Estimates for ideal, clean interfaces

R-3m CuGaO2(01-12) on Pbcm CaNb2O4(100) by ML-r2SCAN+rVV10 -> work of separation W_sep 1.26 J m⁻²
Au(110) grown on Sc4C3(110) by ML-r2SCAN+rVV10 (remark: this method failed a lab check: work of separation) -> work of separation W_sep 3.05 J m⁻²
Bi(0001) grown on TiRe(111) by ML-r2SCAN+rVV10 -> work of separation W_sep 2.41 J m⁻²
Si(100) grown on CoCr2O4(100) by ML-r2SCAN+rVV10 -> work of separation W_sep 3.12 J m⁻²
Fm-3m Xe(100) on C2/m Ga4GeO8(001) by ML-r2SCAN+rVV10 -> work of separation W_sep 0.23 J m⁻²
HfB2(11-20) grown on Be(10-10) by ML-r2SCAN+rVV10 -> work of separation W_sep 4.21 J m⁻²
Ta2N(10-10) grown on AgYTe2(001) by ML-r2SCAN+rVV10 (remark: this method failed a lab check: work of separation) -> work of separation W_sep 1.77 J m⁻²
ScPt(110) grown on Ir(111) by ML-r2SCAN+rVV10 -> work of separation W_sep 4.14 J m⁻²
Pmc21 AlGaN2(100) [wurtzite (11-20)] on F-43m CdSe(110) by ML-r2SCAN+rVV10 -> work of separation W_sep 0.69 J m⁻²
Pd2Ge(11-21) grown on ScSi(001) by ML-r2SCAN+rVV10 -> work of separation W_sep 2.94 J m⁻²
Al(111) grown on InVO4(010) by ML-r2SCAN+rVV10 (remark: this method failed a lab check: work of separation) -> work of separation W_sep 1.46 J m⁻²
YH2(111) grown on TaSb2(10-1) by ML-r2SCAN+rVV10 -> work of separation W_sep 1.53 J m⁻²
CoSi(110) grown on TiB(001) by ML-r2SCAN+rVV10 -> work of separation W_sep 4.44 J m⁻²
PdCoO2(0001) grown on Si2N2O(100) by ML-r2SCAN+rVV10 (remark: this method failed a lab check: work of separation) -> work of separation W_sep 2.99 J m⁻²
NiSi(111) grown on NaRhO2(10-14) by ML-r2SCAN+rVV10 (remark: this method failed a lab check: work of separation) -> work of separation W_sep 2.36 J m⁻²
Ti2AlC(0001) grown on SrCaSn(100) by ML-r2SCAN+rVV10 (remark: this method failed a lab check: work of separation) -> work of separation W_sep 1.4 J m⁻²
YGe(001) grown on Ni(111) by ML-r2SCAN+rVV10 -> work of separation W_sep 2.94 J m⁻²
ZrSi(111) grown on Po(100) by ML-r2SCAN+rVV10 -> work of separation W_sep 1.13 J m⁻²
Fm-3m ThSe(100) on P4/mbm Mo3B2(201) by ML-r2SCAN+rVV10 -> work of separation W_sep 2.44 J m⁻²
P63/mmc Zn(0001) on Pm-3m LaPb3(110) by ML-r2SCAN+rVV10 -> work of separation W_sep 1.24 J m⁻²
ScSi(010) grown on CsICl2(01-12) by ML-r2SCAN+rVV10 (remark: this method failed a lab check: work of separation) -> work of separation W_sep 1.79 J m⁻²
Os(10-10) grown on GaAs(100) by ML-r2SCAN+rVV10 (remark: this method failed a lab check: work of separation) -> work of separation W_sep 3.04 J m⁻²
TiRe(111) grown on ScPd3(110) by ML-r2SCAN+rVV10 -> work of separation W_sep 4.48 J m⁻²
C2/m CuAl(11-2) on Pnma GeS(100) by ML-r2SCAN+rVV10 (remark: this method failed a lab check: work of separation) -> work of separation W_sep 0.97 J m⁻²
NbTe2(10-1) grown on TmAu(110) by ML-r2SCAN+rVV10 -> work of separation W_sep 1.38 J m⁻²
Cu3Al(021) grown on Ag(111) by ML-r2SCAN+rVV10 -> work of separation W_sep 2.45 J m⁻²
Cr(110) grown on VTc(111) by ML-r2SCAN+rVV10 -> work of separation W_sep 4.33 J m⁻²
Na(100) grown on MoGe2(001) by ML-r2SCAN+rVV10 -> work of separation W_sep 1.55 J m⁻²
ZrAl3(001) grown on RbLuSe2(10-11) by ML-r2SCAN+rVV10 (remark: this method failed a lab check: work of separation) -> work of separation W_sep 0.4 J m⁻²
cubic ZnS(111)A grown on SrCl2(111) by ML-r2SCAN+rVV10 -> work of separation W_sep 0.23 J m⁻²
P-62m Pd2Si(10-10) on I-42d MgGeAs2(110) by ML-r2SCAN+rVV10 (remark: this method failed a lab check: work of separation) -> work of separation W_sep 1.67 J m⁻²
fcc Co(111) grown on MgTiO3(0001) by ML-r2SCAN+rVV10 (remark: this method failed a lab check: work of separation) -> work of separation W_sep 0.82 J m⁻²